Rough figures, taken from calculations and perturbed at random.

The predicted charge-state transition level (+2/+1) referenced to the VBM for an indium-site vacancy complexed with a tungsten-on-indium substitution in indium gallium zinc oxide InGaZnO<sub>4</sub> (P2/m, No. 10, alloy in an ordered configuration), using approximate HSE06, is 0.35 eV.
[approximate r²SCAN] The E<sub>seg</sub> (relative to bulk In<sub>0.5</sub>Al<sub>0.5</sub>As) for Si in place of Al or In at the interface of In0.5Al0.5As on InP(001) (0.72×10¹⁴ per cm²) is -0.3 eV.
Turning to Ge on Si's site next to a vacancy of Si in beta-Si3N4 (P63/m) (remark: Ge_Si–v_Si(-4) may not be converged; Ge_Si–v_Si can rearrange into a lower defect; v_Si(-4) may not be converged; v_Si can rearrange into a lower defect), the approximate HSE06 pairing energy (Fermi energy at the conduction band edge, > 0 is attractive) amounts to about -2.20 eV.
The entry for WSTe on GaSe records the approximate r2SCAN+rVV10 with HSE06 band edges CBM of WSTe relative to GaSe as 0.03 eV.
Applied to an amorphous Ti<sub>0.33</sub>(Si,Ge)0.67 contact on Si<sub>0.5</sub>Ge<sub>0.5</sub> (sample 4) with the Ge atom at site 4 of layer 3 (coordinated to 1 Ti, 1 Ge and 3 Si) replaced by Sb, approximate r2SCAN (VASP, relaxed) gives the ΔΦ<sub>Bn</sub> as -0.17 eV.
In the approximate r²SCAN description of a CoTl/a-ZrO<sub>2</sub> gate stack (remark: a learned potential made the glass), the unrelaxed W<sub>sep</sub> is 0.6 J/m2.
Q: What is the approximate r2SCAN (Ansatz, unrelaxed) segregation energy relative to the bulk for the As_Si defect coordinated to 2 Ge and 2 Si at site 1 in plane 4 of Si<sub>0.5</sub>Ge<sub>0.5</sub>/a-Ti<sub>0.62</sub>(Si,Ge)0.38 junction sample 1? A: -0.37 eV.
If you need the ΔΦ<sub>Bn</sub> for B for Si in plane 2 (site 5, with 4 Si as neighbours) at a contact of amorphous Ti0.50Si0.50 on Si, wide sample 6, approximate r2SCAN (VASP, unrelaxed, cells: 2) gives 0.26 eV.
Q: What is the approximate HSE06 with spin–orbit coupling VBM of Al<sub>0.75</sub>Ga<sub>0.25</sub>Sb relative to MgSe<sub>0.5</sub>Te<sub>0.5</sub> for Al0.75Ga0.25Sb/MgSe0.5Te0.5 on Al0.1875Ga0.8125Sb(110)? A: 1.35 eV.
For Nb migration by the vacancy mechanism in TiN (Fm-3m, rock-salt, on Ti's site, paired with a vacancy of Ti), the approximate r²SCAN migration barrier for 3D percolation is 4.9 eV.
In the case of B migration by the interstitial mechanism in InP (F-43m, zinc-blende, charge +1), the migration barrier for 3D percolation from approximate r²SCAN is about 1.0 eV.
The approximate PBE0 prediction for the pairing energy (C<sub>Al</sub><sup>+1</sup> + La<sub>Al</sub><sup>0</sup> → (C<sub>Al</sub>–La<sub>Al</sub>)<sup>+1</sup>, > 0 is attractive) of C on Al's site next to La on Al's site in alpha-Al2O3 (R-3c) is 0.55 eV.
Here the separation work for ZrTe<sub>3</sub>(001) deposited on Ir<sub>2</sub>P(100) is given by approximate r2SCAN+rVV10 as about 2.2 J/m2.
